Estimated by a model fitted to DFT

| Compound | Method | Remark | Work of separation [J/m²] |
|---|---|---|---|
| B2 LiTl (100)/trigonal Sc2C (0001) | estimated r2SCAN+rVV10 | - | 2.1 |
| cubic CoSi2 (110)/orthorhombic Sb2S3 (101) | estimated r2SCAN+rVV10 | this method failed a lab check: work of separation | 1.2 |
| P-62m NaO(10-10) on P42/mnm TiO2(100) | estimated r2SCAN+rVV10 | - | 1.2 |
| monoclinic Y2Si2O7 (110)/monoclinic Ba2ZnO3 (001) | estimated r2SCAN+rVV10 | - | 1.4 |
| cubic BaF2 (110)/tetragonal BaTiO3 (210) | estimated r2SCAN+rVV10 | - | 1 |
| tetragonal Nb5Se4 (110)/hexagonal SrPd5 (10-10) | estimated r2SCAN+rVV10 | - | 2.2 |
| hexagonal Zr (10-11)/tetragonal PrOI (001) | estimated r2SCAN+rVV10 | this method failed a lab check: work of separation | 0.7 |
| orthorhombic Bi2GeO5 (100)/cubic BeSe (110) | estimated r2SCAN+rVV10 | - | 1.2 |